Predictions of a model fitted to DFT (not simulated directly):

With ML-r2SCAN+rVV10 with HSE06 band edges, we obtain for the TaSi2(10-10)/Sn2S3(001) contact (remark: this method failed a lab check) an electron barrier of 0.52 eV. With ML-r2SCAN+rVV10 with HSE06 band edges, we obtain for the Y3Ge4(001)/K2O(110) contact, lattice match 3 (remark: this method failed a lab check) an electron barrier of 0.58 eV. Calculations on the CuAl2(110)/GaSb(100) contact with ML-r2SCAN+rVV10 with HSE06 band edges (remark: this method failed a lab check) yield an electron barrier of 0.60 eV. Calculations on the NdCd(110)/AlSb(100) contact with ML-r2SCAN+rVV10 with HSE06 band edges (remark: this method failed a lab check; 4f levels left out) yield an electron barrier of 0.85 eV. Calculations on the ZrTe2(0001)/AlN(11-20) contact, lattice match 2 with ML-r2SCAN+rVV10 with HSE06 band edges (remark: this method failed a lab check) yield an electron barrier of 3.90 eV. With ML-r2SCAN+rVV10 with HSE06 band edges, we obtain for the Hf(10-10)/LaBO3(101) contact, lattice match 3 (remark: this method failed a lab check) an electron barrier of 1.76 eV. With ML-r2SCAN+rVV10 with HSE06 band edges, we obtain for Fm-3m TiN(100) on P41212 TeO2(101) (remark: this method failed a lab check) an electron barrier of 1.18 eV. Calculations on the ScRh3(100)/ThO2(111) contact with ML-r2SCAN+rVV10 with HSE06 band edges (remark: this method failed a lab check) yield an electron barrier of 2.40 eV.